At the ML-r2SCAN+rVV10 level, C₇H₁₀FNO₄S [No. 2] shows a hole eff. mass of 11.1 mₑ. According to ML-r2SCAN+rVV10, a Ru₂Si (001)/SiB₃ (110) junction (remark: this method failed a lab check) has an interfacial work of separation of 3.52 J/m^2. At the ML-RPBE level, the (110) surface of LiPd2Sn [Fm-3m] shows a RPBE-calculated hydrogen adsorption energy ΔE_H* of -0.29 eV. At the ML-DFT (r2SCAN) level, the (11-1) surface of Zn5Os [C2/m] shows a workfunction of 4.21 eV.